the Ti<sub>3</sub>C<sub>2</sub>Cl<sub>2</sub>/single-layer PdSe<sub>2</sub> contact was studied in ML-r2SCAN+rVV10, where its rigid work of separation equals 0.21 J m⁻².

Sr<sub>9</sub>Sm<sub>5</sub>Cu<sub>6</sub>Ge<sub>3</sub> [Imm2] was studied in ML-r²SCAN, where its ω<sub>p</sub> equals 1.56 eV.

Within ML-r2SCAN+rVV10, amorphous Ge–Te–S (55 at.% Ge, 9 at.% Te and 36 at.% S) (remark: a learned potential made the glass) is found to have a ΔE<sub>form</sub> of -0.07 eV/atom.

Within ML-r²SCAN, the Ti<sub>4</sub>GaP<sub>2</sub>(130) surface [Cmcm] is found to have a hydrogen adsorption energy calculated with the r²SCAN functional of -1.22 eV.

Within ML-r2SCAN+rVV10, amorphous Zn-Ga-In-O (cation ratio Zn:Ga:In = 68:18:14) (remark: a learned potential made the glass) is found to have a mass density ρ<sub>m</sub> of 5.70 g/cm³.

Within ML-r2SCAN+rVV10, amorphous SiZrScO<sub>x</sub> (Si:Zr:Sc = 42:37:21) (remark: a learned potential made the glass) is found to have an elastic modulus of 99 GPa.

Pd₂HoSi₂ [I4/mmm] was studied in ML-r²SCAN, where its ω<sub>p</sub> equals 5.52 eV.

Within ML-HSE06, C replacing Se in NdPSe [Pnma] (remark: further charges may be stable; 4f levels left out) is found to have an acceptor level (1-/0) above E<sub>v</sub> of 0.56 eV.

Within ML-r2SCAN+rVV10, amorphous GaBaSiZnO<sub>x</sub> (Ga:Ba:Si:Zn = 34:30:26:10) (remark: a learned potential made the glass) is found to have a mass density ρ<sub>m</sub> of 4.51 g/cm³.

LaPt<sub>3</sub>Ag<sub>2</sub> [Imma] was studied in ML-r²SCAN, where its ω<sub>p</sub> equals 4.02 eV.

Te vacancy in Tl2InHgSb5Te2 [Pm] was studied in ML-r2SCAN+rVV10 with HSE06 band edges (remark: further charges may be stable), where its donor level (0/1+) above E<sub>v</sub> equals 0.24 eV.

Tl<sub>3</sub>Co<sub>2</sub>AsO<sub>6</sub> [C2/m] was studied in ML-HSE06, where its predicted band gap E<sub>g</sub> equals 1.44 eV.

NaAsSeS [Pm] was studied in ML-HSE06, where its high-frequency dielectric constant equals 8.8.

Br replacing O in HgBeO<sub>2</sub> [Pnn2] was studied in ML-r2SCAN with HSE06 band edges (remark: further charges may be stable), where its donor level (0/1+) above E<sub>v</sub> equals 2.07 eV.

Within ML-r²SCAN, MgAl<sub>3</sub>GeN<sub>5</sub> [C222<sub>1</sub>] is found to have an elastic shear modulus of 115 GPa.

Within ML-r2SCAN+rVV10, Cr(110) deposited on RuSi(110) (remark: this method failed a lab check) is found to have a separation work of 4.32 J m⁻².

N on Se's site in MgCdSe2 [P-4m2] was studied in ML-r2SCAN+rVV10 with HSE06 band edges (remark: further charges may be stable), where its acceptor level (1-/0) above E<sub>v</sub> equals 0.51 eV.

amorphous Co–B–N (55 at.% Co, 8 at.% B and 37 at.% N) was studied in ML-r²SCAN (remark: a learned potential made the glass), where its mass density ρ<sub>m</sub> equals 6.56 g/cm³.

Within ML-r2SCAN, quasi-harmonic to first order, Zr6AuC4 [C2/c] is found to have a r2SCAN-calculated average linear thermal expansivity at T = 300 K of 6.2 ×10⁻⁶ K⁻¹.

F-43m AlSb(110) on Pnma SrHfO3(010) was studied in ML-r2SCAN+rVV10 with HSE06 band edges, where its valence-band offset (AlSb minus SrHfO<sub>3</sub>) equals 3.71 eV.

amorphous Te43S57 was studied in ML-r²SCAN (remark: a learned potential made the glass), where its ε(0) equals 18.0.

ordered MnSn<sub>0.5</sub>Si<sub>0.5</sub>O<sub>3</sub> [I-42d] was studied in ML-r2SCAN+U, where its CBM effective mass equals 0.39 m_e.

ordered Sr<sub>0.5</sub>Ca<sub>0.5</sub>MnO<sub>3</sub> [I-42m] (300 K) was studied in ML-r2SCAN+U, where its phonon thermal conductivity of the isotopically pure crystal equals 5.2 W/(m K).

the KTaO<sub>3</sub>/La<sub>0.5</sub>Bi<sub>0.5</sub>Al<sub>0.25</sub>In<sub>0.75</sub>O<sub>3</sub> interface on La<sub>0.5</sub>Y<sub>0.5</sub>ScO<sub>3</sub>(001) was studied in an ML model of a dielectric-dependent hybrid + spin-orbit coupling (remark: this method failed a lab check), where its valence-band offset (KTaO<sub>3</sub> minus La<sub>0.5</sub>Bi<sub>0.5</sub>Al<sub>0.25</sub>In<sub>0.75</sub>O<sub>3</sub>) equals -0.80 eV.

La<sub>2</sub>Y<sub>4</sub>Mg<sub>3</sub>O<sub>12</sub> [C2/m] was studied in ML-r²SCAN, where its direction-averaged coefficient of linear thermal expansion (CLTE) at 300 K equals 9.6 ×10⁻⁶ K⁻¹.

Within ML-r2SCAN with HSE06 band edges, Rb replacing Ba in Ba<sub>2</sub>Y<sub>2</sub>O<sub>5</sub> [C2/m] (remark: further charges may be stable) is found to have an acceptor level (1-/0) above E<sub>v</sub> of 0.97 eV.

Within ML-revTPSS, VCu<sub>63</sub> [Fm-3m] is found to have a predicted band gap E<sub>g</sub> of 0.00 eV.

Within ML-r2SCAN+rVV10, cubic Cu(100) on top of tetragonal AgTaF<sub>6</sub>(001) (remark: this method failed a lab check) is found to have an ideal work of separation (W<sub>sep</sub>) of 0.69 J m⁻².

the cubic Ca<sub>3</sub>SnO(110)/trigonal SrMg<sub>2</sub>Sb<sub>2</sub>(10-11) heterointerface, lattice match 2 was studied in ML-r2SCAN+rVV10 with HSE06 band edges, where its valence-band offset (Ca<sub>3</sub>SnO minus SrMg<sub>2</sub>Sb<sub>2</sub>) equals 1.41 eV.

amorphous BHfO<sub>x</sub> (B:Hf = 50:50) was studied in ML-r2SCAN+rVV10 (remark: a learned potential made the glass), where its elastic modulus equals 98 GPa.

CaZn<sub>2</sub>Ge [Pnma] was studied in ML-HSE06, where its predicted band gap E<sub>g</sub> equals 0.00 eV.

Within ML-HSE06, the ThHfN<sub>2</sub>Te(11-1) surface [P2<sub>1</sub>/m] (from the bulk band edges) is found to have an ionisation energy of 4.86 eV.